Estimates, from a fitted model

For each compound: ML-estimated fundamental band gap [electronvolts]; ML-estimated Young's modulus [gigapascals]; ML-estimated Debye temperature [K]; ML-estimated heat conductivity [W/(m K)]; ML-estimated modulus of compression [GPa]
GaAgHg<sub>2</sub>Te<sub>4</sub> (gallium silver mercury telluride): 0.33 42.6 152 0.9 40.3
Cs<sub>0.81</sub>Rb<sub>0.19</sub>SnI<sub>3</sub> (cesium rubidium tin iodide): 1.33 18.6 115 0.31 13.7
trigonal Ba<sub>1.724</sub>H<sub>2.447</sub>Cl<sub>0.97</sub>Br<sub>0.03</sub> [P-3m1, no. 164]: 3.14 48.0 243 1.9 30.0
SnSe<sub>0.2</sub>S<sub>1.8</sub>: 1.94 54 230 2.8 32.5
NaYHgSe3: 2.28 45.5 181 0.77 38.0
Ba3Gd2Zn5O11: 3.73 125 346 1.8 109
Ba<sub>0.15</sub>Tm<sub>4</sub>H<sub>4</sub>Pb<sub>2.85</sub>Br<sub>4</sub>O<sub>4</sub>: 3.10 57 184 1.2 44.5
Sr<sub>3</sub>Mg<sub>5</sub>Si<sub>2</sub>PtO<sub>14</sub>: 3.57 150 496 2.0 118
B<sub>8</sub>S<sub>8.1</sub>Te<sub>6.9</sub>: 1.81 35.1 219 5.1 22.8
ScSI: 2.66 41.4 208 3.0 24.2
Mg<sub>2</sub>Ge<sub>0.96</sub>Pt<sub>0.04</sub>: 0.67 104 474 5.0 55
Mg<sub>2</sub>N<sub>0.4</sub>P<sub>1.6</sub>O<sub>7</sub>: 6.12 130 629 3.3 95
Ba0.2Cd0.8Na2SnS4: 2.63 33.8 222 1.1 29.2
SbAsIr: 0.89 227 354 12 155
Dy0.3Y0.7PS: 1.26 125 379 2.2 91
Sc<sub>0.1</sub>Ga<sub>0.9</sub>N (scandium gallium nitride): 3.46 241 599 20 185